Estimates for ideal, clean interfaces

With surrogate r2SCAN+rVV10, we obtain for MgCu₂(100)/Mo₂N(001) a work of separation of 2.8 J/m2.

With surrogate r2SCAN+rVV10, we obtain for NbP(101)/TiO(201) a work of separation of 2.7 J/m2.

With surrogate r2SCAN+rVV10, we obtain for Pnma NdRhO3(001) on R-3c InF3(01-12) a work of separation of 1.6 J/m2.

Calculations on P63/mmc Co(10-10) on P63/mmc CaIn2P2(10-10) with surrogate r2SCAN+rVV10 (remark: this method failed a lab check: work of separation) yield a work of separation of 1.7 J/m2.

With surrogate r2SCAN+rVV10, we obtain for BiF₃(101)/BaMoO₄(112) a work of separation of 0.8 J/m2.

Calculations on Cmcm ZrSi(010) on F-43m BeSe(100) with surrogate r2SCAN+rVV10 (remark: this method failed a lab check: work of separation) yield a work of separation of 1.5 J/m2.

Calculations on Rh₂P(100)/MgPd(111) with surrogate r2SCAN+rVV10 yield a work of separation of 3.2 J/m2.

With surrogate r2SCAN+rVV10, we obtain for Al-terminated Ti₃AlC₂(0001) (312 MAX type) covered by Pd(111) (remark: this method has passed no lab check, and failed one on pairs that react) a work of separation of 4.7 J/m2.

Calculations on Sr-terminated SrMoO₃(001) (cubic perovskite type) covered by Fe(110) with surrogate r2SCAN+rVV10 (remark: this method has passed no lab check, and failed one on pairs that react) yield a work of separation of 1.4 J/m2.

With surrogate r2SCAN+rVV10, we obtain for HfTe₂(0001)/Cu(100) a work of separation of 1.1 J/m2.

With surrogate r2SCAN+rVV10, we obtain for Mo₂C(111)/LiZnN(100) (remark: this method failed a lab check: work of separation) a work of separation of 3.2 J/m2.

With surrogate r2SCAN+rVV10, we obtain for ScNiBi(110)/KAgO(101) a work of separation of 0.7 J/m2.

Calculations on HfO₂(210) (polar orthorhombic hafnia structure) covered by Be(0001) with surrogate r2SCAN+rVV10 (remark: this method failed a lab check: a work of adhesion's change between two substrates) yield a work of separation of 1.2 J/m2.

With surrogate r2SCAN+rVV10, we obtain for Pd₄Se(001)/VTc(110) a work of separation of 4.5 J/m2.

Calculations on YSb(100)/Ca₄Bi₂O(001) with surrogate r2SCAN+rVV10 (remark: this method failed a lab check: work of separation) yield a work of separation of 0.5 J/m2.

Calculations on P63/mcm Hf5Ge3(10-10) on P21/m Bi2In4S9(001) with surrogate r2SCAN+rVV10 (remark: this method failed a lab check: work of separation) yield a work of separation of 3.2 J/m2.